Estimates for ideal, clean interfaces

1. Ta2C(01-11)/Cu6Sn5(100): surrogate r2SCAN+rVV10 ideal work of separation (W_sep) 2.6 J m⁻²
2. R-3m NaRhO2(10-14) on I41/amd ZrSiO4(110): surrogate r2SCAN+rVV10 ideal work of separation (W_sep) 1.1 J m⁻²
3. Ti3O(0001)/NbAs(001): surrogate r2SCAN+rVV10 ideal work of separation (W_sep) 4.7 J m⁻²
4. Sn(100)/NbTe2(20-1): surrogate r2SCAN+rVV10 ideal work of separation (W_sep) 0.5 J m⁻²
5. ZrB12(111)/TiW(100) [bcc (100)]: surrogate r2SCAN+rVV10 ideal work of separation (W_sep) 5.6 J m⁻²
6. Nb4AlC3(0001)/CuTe(001): surrogate r2SCAN+rVV10 ideal work of separation (W_sep) 2 J m⁻²
7. SiO2(101) [P4_12_12]/ZnPdF6(0001): surrogate r2SCAN+rVV10 ideal work of separation (W_sep) 1.4 J m⁻²
8. I4/mcm Ta2Si(101) on P-3m1 SrMg2As2(0001): surrogate r2SCAN+rVV10 (remark: this method failed a lab check: work of separation) ideal work of separation (W_sep) 1.8 J m⁻²
9. AlInP2(100) [zincblende (110)]/TlInSe2(211): surrogate r2SCAN+rVV10 ideal work of separation (W_sep) 0.6 J m⁻²
10. Ir2P(111)/Ag2MoO4(111): surrogate r2SCAN+rVV10 (remark: this method failed a lab check: work of separation) ideal work of separation (W_sep) 1.2 J m⁻²
11. BiI3(01-12)/PbF2(111): surrogate r2SCAN+rVV10 ideal work of separation (W_sep) 0.4 J m⁻²
12. Fddd TiSi2(001) on Immm V3B4(112): surrogate r2SCAN+rVV10 ideal work of separation (W_sep) 3.9 J m⁻²
13. MoGe2(101)/CaSb2O6(10-12): surrogate r2SCAN+rVV10 (remark: this method failed a lab check: work of separation) ideal work of separation (W_sep) 1.8 J m⁻²
14. Ni2Ge(100)/Ti3Al(10-10): surrogate r2SCAN+rVV10 ideal work of separation (W_sep) 3.8 J m⁻²
15. Nb(110) on WO3(−101): surrogate r2SCAN+rVV10 (remark: this method failed a lab check: a work of adhesion's change between two substrates) separation work 1.9 J m⁻²
16. TiRe(110)/SiC(110) [F-43m]: surrogate r2SCAN+rVV10 (remark: this method failed a lab check: work of separation) ideal work of separation (W_sep) 5.7 J m⁻²
17. Nb5B6(010)/BaPdS2(110): surrogate r2SCAN+rVV10 (remark: this method failed a lab check: work of separation) ideal work of separation (W_sep) 2.4 J m⁻²
18. FePt(001)/YP(100): surrogate r2SCAN+rVV10 ideal work of separation (W_sep) 2.5 J m⁻²
19. AlB2(0001)/Pb(110): surrogate r2SCAN+rVV10 ideal work of separation (W_sep) 1.1 J m⁻²
20. HfC(100)/ZrSiS(001): surrogate r2SCAN+rVV10 ideal work of separation (W_sep) 0.8 J m⁻²
21. Pnma IrGe(001) on P-4m2 Si3Ge(210) [diamond structure (310)]: surrogate r2SCAN+rVV10 (remark: this method failed a lab check: work of separation) ideal work of separation (W_sep) 2.6 J m⁻²
22. Rh(111)/Ni3S2(21-31): surrogate r2SCAN+rVV10 ideal work of separation (W_sep) 2.6 J m⁻²
23. Zr5Si3(10-10)/cubic GaN(110): surrogate r2SCAN+rVV10 (remark: this method failed a lab check: work of separation) ideal work of separation (W_sep) 3.5 J m⁻²
24. Co2FeSi(100)/Cr2AlC(0001): surrogate r2SCAN+rVV10 ideal work of separation (W_sep) 5.3 J m⁻²